Estimated by a model fitted to DFT

HfO2 (Pca21), Mo at a site normally held by Hf directly beside a single O vacancy; ML-estimated HSE06; fixed-charge binding energy (q = -4) 1.69 eV